Machine-learning estimates, not calculations

According to estimated HSE06, one S atom in place of a host N atom with substitutional Be on the Si site as its nearest neighbour in sinoite (Si2N2O) (remark: shallow levels aren't counted) has an energy of the -1/-3 transition above the valence band top of 6.53 eV.

At the ML-predicted HSE06 level, the Hf_La-Ti_La pair in hexagonal La2O3 (remark: shallow levels aren't counted) shows a thermodynamic charge transition level (+1/0) from the valence band of 4.31 eV.

According to surrogate HSE06, a single Sn atom replacing Hf immediately neighbouring the Fe_Hf substitutional defect in monoclinic HfO2 (remark: shallow levels aren't counted) has a -2/-4 level relative to the VBM of 4.87 eV.

At the ML-estimated HSE06 level, substitutional Sb on the Hf site and one Ca atom in place of a host Zr atom side by side in Hf0.5Zr0.5O2 in hafnia's polar orthorhombic form, with Hf and Zr in alternate (001) planes (remark: shallow levels aren't counted) shows a position of the +1/-1 level above the VBM of 1.06 eV.